Estimates, from a fitted model

Columns: ML-estimated bulk modulus [GPa]; ML-estimated volume per atom [Å³]
Ti0.1Sc0.9: 59, 24
YNi4P12: 138, 14.8
Ba0.92Ni4Sb2.6Sn9.4: 84, 23
Zn7Fe3O9F5: 139, 11.1
NiH1.96F0.04SeO5: 55, 10.3
Mo3Sb5.93Te1.07 (Im-3m): 111, 22
BaMn7O12: 162, 10.6
NaYbFe4As4: 66, 17.0
YGe2: 76, 21
AlAs0.9983O0.0017: 74, 23
Zn3Ag7F13: 67, 13.7
Ir4LaSb12: 106, 24
Pd0.53Ir0.47: 262, 14.3
Au0.9Pt0.1: 180, 16.6
Ir3C: 353, 12.3
NbRh2: 260, 14.9
SrGa3Ni2As5: 70, 19.6
Zn2FeH6: 73, 7.3
Cr4FeLiSe8: 61, 20
VSb: 84, 18.9
NdAlAsO0.96F0.04: 87, 18.9
Nb0.7V0.3C0.87: 278, 11.0
LaMn0.92Ga0.08O3: 134, 12.1
Ag(CoSb3)4 (Im-3): 99, 22